Please note that all values here are machine-learned estimates of the indicated method's results, not actual calculations or measurements. Some random noise has been added.

The ML-HSE06 number for the Eb for neutral defects (isolated defects minus complex) of an interstitial vanadium atom next to an interstitial W atom in diamond cubic Si (Fd-3m) is 0.9 eV.
As for a substitutional beryllium atom at the interface between PdCoO2 and silicon(111) (remark: an idealized interface), the best-site segregation energy with ML-r2SCAN comes out at -2.78 eV.
According to ML-r2SCAN, the segregation energy (final minus initial energy as the dopant leaves the semiconductor interior for the best interface site) for the Mo_i defect sitting between the YGe film and the silicon(001) surface (remark: an idealized interface) equals -1.6 eV.
Our ML-HSE06 estimate of the binding energy (positive if they attract) (between neutral defects) for the Nb(Ga)-Te(O) associate in monoclinic gallia is about -1.40 eV.
Modelling the lithium-beryllium pair ($\mathrm{Li_{Si}}$–$\mathrm{Be_{Si}}$) in Si (silicon) with ML-HSE06, one finds that the pair binding energy for neutral defects (energy cost of separating the pair) is about 1.9 eV.
Turning to the complex formed by an interstitial S atom and an interstitial Cr atom in α-Ge, the ML-HSE06 pair binding energy (neutral pair from neutral constituents, positive means attraction) amounts to about 1.0 eV.
The predicted best-site segregation energy for antimony on the Si sublattice at the junction of dizirconium silicide and SiGe(110) (remark: an idealized interface), using ML-r2SCAN, is -1.4 eV.
The ML-HSE06 functional places the pair binding energy (positive means attraction) for neutral defects for a pair made of interstitial Ag and a vanadium-on-Si substitution in zinc-blende Si₀.₅Ge₀.₅ (F4̄3m, ordered alloy) at 2.00 eV.
The ML-r2SCAN prediction for the energy of segregation (dopant at the optimal interface site minus dopant in the semiconductor) of one cobalt atom in an interstitial position sitting between the Hf2Pd film and the silicon(001) surface (remark: an idealized interface) is -1.92 eV.
In the ML-HSE06 description of Co on Zr's site next to interstitial Nb in monoclinic ZrO2 (P21/c), the association energy (energy released on pairing) for neutral pair from neutral constituents is about 6.89 eV.
In ML-r2SCAN+rVV10, the relaxed work of separation (cost per unit area of detaching the film, with the impurity on the more favourable face) associated with gold(111) on strontium fluoride (111) with an amount of nitrogen equivalent to 1/2 ML where the two meet (remark: this method failed a lab check: a work of adhesion's change between two substrates) is 0.24 J/m2.
If you need the binding energy of the complex for neutral defects (energy released on pairing) for an indium vacancy next to interstitial sulfur in ZnGaInO₄ (P2/m, long-range-ordered alloy), ML-HSE06 gives about 6.28 eV.
The ML-r2SCAN prediction for the relaxed work of separation of the tungsten(110)-on-lanthanum aluminate (11-20) interface carrying oxygen at a coverage of 0.58 ML (remark: not checked against measurements) is about 1.5 J/m2.
Within the ML-r2SCAN+rVV10 approximation, the relaxed work of separation (cost per unit area of detaching the film, with the impurity on the more favourable face) for the aluminum(111)/MgB-terminated magnesium diboride (10-14) interface after the addition of a sheet density of 3.9e14 silicon atoms per cm² (remark: this method has passed no lab check, and failed one on pairs that react) takes the value 1.8 J/m2.
